formula & space group & case & functional & remark & transition level above valence band (0/-1) [eV] \\
\hline
silicon monophosphide & Cmc2₁ & C atom occupying a P lattice site & ML-r2SCAN+rVV10 with HSE06 band edges & further charges may be stable & 0.69 \\
InCa₂PN₄ & Pmn2₁ & In-on-N antisite & ML-DFT-HSE06 & further charges may be stable & 2.23 \\
hafnium dioxide & P2₁/c & Fe atom occupying a Hf lattice site & ML-DFT-HSE06 & further charges may be stable & 0.71 \\
HgGe₄O₉ & C2 & Ge monovacancy & ML-DFT-HSE06 & further charges may be stable & 2.33 \\
W₂Y₃SbO₁₂ & P2 & W monovacancy & ML-DFT-HSE06 & further charges may be stable & 1.00 \\
RhYS₂ & Pnma & Y-on-Rh antisite & ML-r2SCAN with HSE06 band edges & further charges may be stable & 1.19 \\
antimony tritelluride & R3̄m & C atom occupying a Sb lattice site & ML-DFT-HSE06 & further charges may be stable & 0.01 \\
strontium molybdate(VI) & P2₁/c & H interstitial & ML-r2SCAN with HSE06 band edges & further charges may be stable & 4.94 \\
TaHfBaKO₆ & P1̄ & N atom occupying an O lattice site & ML-DFT-HSE06 & further charges may be stable & 1.75 \\
ordered W₀.₈₇₅Mo₀.₁₂₅Se₂ & P6̄m2 & H interstitial & ML-r2SCAN+rVV10 with HSE06 band edges & further charges may be stable & 1.43 \\
silver aluminum disulfide & Pna2₁ & Mg atom occupying an Al lattice site & ML-r2SCAN with HSE06 band edges & further charges may be stable & 0.47 \\
praseodymium indate & P6₃cm & N atom occupying an O lattice site & ML-r2SCAN with HSE06 band edges & further charges may be stable; 4f levels left out & 1.95 \\
TaSr₂N₃ & C2/c & W atom occupying a Ta lattice site & ML-DD-RSH-CAM & further charges may be stable & 3.60 \\
AgSnO₅As & C2/c & Ag-on-Sn antisite & ML-r2SCAN with HSE06 band edges & further charges may be stable & 1.19 \\
SbAs₃Se₆ & P2₁ & Ge atom occupying an As lattice site & ML-DFT-HSE06 & further charges may be stable & 0.48 \\
GeTe₂O₆ & P2₁/c & C atom occupying an O lattice site & ML-r2SCAN with HSE06 band edges & further charges may be stable & 3.52 \\
strontium thioaluminate & Fddd & N atom occupying a S lattice site & ML-r2SCAN with HSE06 band edges & further charges may be stable & 1.43 \\
AgAlSe2 & I-42d & Fe on Ag's site & ML-DFT-HSE06 & further charges may be stable & 2.74 \\
HgLiPS₄ & I4̄ & Li-on-S antisite & ML-DD-RSH-CAM & further charges may be stable & 2.74 \\
ordered Mg₀.₅Zn₀.₅S & P4̄m2 & Cl atom occupying a S lattice site & ML-r2SCAN with HSE06 band edges & further charges may be stable & 3.66 \\
Y4Al2O9 & P21/c & Rh on Y's site & ML-DFT-HSE06 & further charges may be stable & 3.13 \\
CdCuAgSiTe₄ & I4̄ & Li atom occupying a Cd lattice site & ML-r2SCAN+rVV10 with HSE06 band edges & further charges may be stable & 0.04 \\
AgAlTe2 & I-42d & Ac on Te's site & ML-DFT-HSE06 & further charges may be stable & 1.17 \\
ordered Cd₀.₈Zn₀.₂Te & R3m & F atom occupying a Te lattice site & ML-r2SCAN+rVV10 with HSE06 band edges & further charges may be stable & 1.17 \\